Estimates for ideal, clean interfaces

{"formula": "Ni3Si(110) on top of CuAl2(110)", "xc": "surrogate r2SCAN+rVV10", "work of separation [J/m²]": 4.51}
{"formula": "Zr3AlN(010) on top of Ti8C5(01-12)", "xc": "surrogate r2SCAN+rVV10", "work of separation [J/m²]": 3.05}
{"formula": "Zn(0001) on BN(110) (zinc blende structure)", "xc": "surrogate r2SCAN+rVV10", "remark": "this method failed its lab check", "work of separation [J/m²]": 0.62}
{"formula": "TaMoN(001) on top of ZnV2O6(201)", "xc": "surrogate r2SCAN+rVV10", "remark": "this method failed a lab check: work of separation", "work of separation [J/m²]": 1.94}
{"formula": "AgGaTe2(101) on top of RbAu(110)", "xc": "surrogate r2SCAN+rVV10", "work of separation [J/m²]": 0.54}
{"formula": "Hf3AlN(001) on top of Ti(10-11)", "xc": "surrogate r2SCAN+rVV10", "work of separation [J/m²]": 4}
{"formula": "Fm-3m Pt(100) on I41/a CaZnF4(001)", "xc": "surrogate r2SCAN+rVV10", "remark": "this method failed a lab check: work of separation", "work of separation [J/m²]": 0.54}
{"formula": "Pnma PtGe(011) on I-42d CuAlTe2(103)", "xc": "surrogate r2SCAN+rVV10", "remark": "this method failed a lab check: work of separation", "work of separation [J/m²]": 0.77}
{"formula": "NbAs(101) on top of Ru2Si(001)", "xc": "surrogate r2SCAN+rVV10", "work of separation [J/m²]": 3.77}
{"formula": "cubic BN(100) on top of Ba2SnO4(001)", "xc": "surrogate r2SCAN+rVV10", "work of separation [J/m²]": 0.91}
{"formula": "P63/mmc NiAs(10-11) on R-3m MgCN2(01-12)", "xc": "surrogate r2SCAN+rVV10", "remark": "this method failed a lab check: work of separation", "work of separation [J/m²]": 0.75}
{"formula": "TaN(10-10) (P-62m) on top of Ba3SnO(111)", "xc": "surrogate r2SCAN+rVV10", "work of separation [J/m²]": 2.29}
{"formula": "β-MoTe2(001) on top of BaAg5(11-21)", "xc": "surrogate r2SCAN+rVV10", "work of separation [J/m²]": 0.88}
{"formula": "Ru2Si(001) on top of rhombohedral LaAlO3(01-12)", "xc": "surrogate r2SCAN+rVV10", "remark": "this method failed a lab check: work of separation", "work of separation [J/m²]": 1.45}
{"formula": "Fm-3m Co(110) on I-42d CuGaS2(110)", "xc": "surrogate r2SCAN+rVV10", "remark": "this method failed a lab check: work of separation", "work of separation [J/m²]": 2.09}
{"formula": "Tc(0001) on top of Sc3InN(111)", "xc": "surrogate r2SCAN+rVV10", "work of separation [J/m²]": 3.97}
{"formula": "LaTaO4(100) on top of NdScO3(100)", "xc": "surrogate r2SCAN+rVV10", "work of separation [J/m²]": 1.6}
{"formula": "NbRu(101) on top of Ni3P(101)", "xc": "surrogate r2SCAN+rVV10", "work of separation [J/m²]": 4.03}
{"formula": "Ca-terminated CaTiO3(010) (orthorhombic perovskite structure)/Zr(0001) interface", "xc": "surrogate r2SCAN+rVV10", "remark": "this method failed a lab check: a work of adhesion's change between two substrates", "work of separation [J/m²]": 1.7}
{"formula": "P4/mcc NbTe4(110) on P-3m1 AgScSe2(10-10)", "xc": "surrogate r2SCAN+rVV10", "remark": "this method failed a lab check: work of separation", "work of separation [J/m²]": 0.27}
{"formula": "Ni2B(211) on top of Bi2Ir2O7(100)", "xc": "surrogate r2SCAN+rVV10", "work of separation [J/m²]": 1.95}
{"formula": "Ta2C(01-11) on top of CrSBr(001)", "xc": "surrogate r2SCAN+rVV10", "remark": "this method failed a lab check: work of separation", "work of separation [J/m²]": 0.54}
{"formula": "I4/mcm TiSb2(110) on R-3 La4Ti3O12(0001)", "xc": "surrogate r2SCAN+rVV10", "remark": "this method failed a lab check: work of separation", "work of separation [J/m²]": 0.95}
{"formula": "TaSi2(0001) on top of LiTl(111)", "xc": "surrogate r2SCAN+rVV10", "work of separation [J/m²]": 1.95}